formula; space group; method; ionization energy [eV]
MnO8Rb5SiTe2Tl2 (010); #13; ML-r2SCAN+rVV10; 3.32